Machine-learning estimates, not calculations

RbSmSe2(10-11)/Ca2SiO4(100); estimated r2SCAN+rVV10; work of separation: 0.81 J/m²
Ag3Sn(001)/MgPd(100); estimated r2SCAN+rVV10; work of separation: 2.63 J/m²